| compound | space group | case | method | remark | result |
|---|---|---|---|---|---|
| hafnium molybdenum nitride Hf$_{2}$Mo$_{2}$N | R$\bar{3}$m, no. 166 | (01$\bar{1}$2) surface | ML-DFT-r2SCAN | - | surface energy γ 2.5 J/m² |
| copper metaphosphate | Pmna, no. 53 | - | ML-DFT-r2SCAN | - | optical permittivity ε$_{opt}$ 2.8 |
| β-Al$_{0.5}$In$_{0.5}$GaO$_{3}$/β-(Al$_{0.125}$Ga$_{0.875}$)$_{2}$O$_{3}$ interface, (010) orientation, at the in-plane lattice constant of β-Al$_{1.25}$In$_{0.25}$Ga$_{0.5}$O$_{3}$ | - | - | an ML model of a dielectric-dependent hybrid + SOC | this method failed a lab check | conduction band offset ΔE$_{c}$ (positive if lower in β-Al$_{0.5}$In$_{0.5}$GaO$_{3}$) 0.4 eV |
| calcium bismuth aluminum oxide Ca$_{2}$BiAlO$_{6}$ | P2$_{1}$/c, no. 14 | - | ML-r²SCAN+rVV10 | - | E$_{form}$ -2.6 eV/atom |
| MgSiSbP | I2$_{1}$2$_{1}$2$_{1}$, no. 24 | (100) surface | ML-DFT-r2SCAN | - | surface energy γ 0.7 J/m² |
| Sr-terminated SrHfO$_{3}$(010) covered by Tl(0001) | - | - | ML-r²SCAN+rVV10 with HSE06 band edges | - | barrier height Φ$_{Bn}$ 2.7 eV |
| Al4SbAs3 | P-43m | As on Al's site | ML-r²SCAN+rVV10 with HSE06 band edges | further charges may be stable | (+/0) charge transition level above the VBM 0.8 eV |
| intermetallic V$_{2}$W$_{3}$Al | C2/m, no. 12 | - | ML-DFT-r2SCAN | - | bare plasma frequency ω$_{pl}$ 2.9 eV |
| RhSO$_{3}$F | Pnna, no. 52 | - | ML-DFT-r2SCAN | - | optical permittivity ε$_{opt}$ 4.2 |
| nickel | P6$_{3}$/mmc, no. 194 | Fe in dilute solid solution | ML-DFT-r2SCAN | - | solution energy referenced to the solute's elemental chemical potential -0.2 eV |
| AlN$_{2}$H$_{6}$F$_{3}$ | P312, no. 149 | - | ML-r²SCAN+rVV10 | - | effective mass of electrons 0.5 m_0 |
| cesium actinium manganese sulfide CsAcMnS$_{3}$ | Cmcm, no. 63 | - | ML-r²SCAN+rVV10 | - | estimated bandgap 2.3 eV |